A machine-learned model estimated all of the following values to approximate the stated functional; they are not calculations or measurements. Some random noise has been added.

The binding energy E<sub>b</sub> for neutral defects (positive if bound) for a nearest-neighbor In<sub>Ti</sub>–Ge<sub>Ti</sub> pair in anatase titanium dioxide (I4<sub>1</sub>/amd), according to surrogate HSE06 hybrid DFT, is 0.7 eV.
Density functional theory with surrogate HSE06 hybrid DFT puts the binding energy (positive if they attract) (between neutral defects) for a Bi–H defect pair (Bi_Ti–H_i) in rutile titania (P4_2/mnm) at 0.88 eV.
Q: What is the surrogate r2SCAN+rVV10 relaxed work of separation (impurity left on the energetically preferred surface) for the Pt(001)/ZnO(10-10) junction incorporating F at 9.5 atoms per nm² (remark: this method failed a lab check: a work of adhesion's change between two substrates)? A: 1.15 J m-2.
Q: What is the surrogate HSE06 hybrid DFT Eb (> 0 is attractive) for neutral defects for Ba on Si's site next to interstitial Hf in diamond cubic Si (Fd-3m)? A: 2.8 eV.
Evaluating the interfacial segregation energy for Sc at an interstitial site at the junction of Cu (fcc) and Si(001) (remark: an idealized interface) with surrogate r2SCAN meta-GGA gives -2.0 eV.
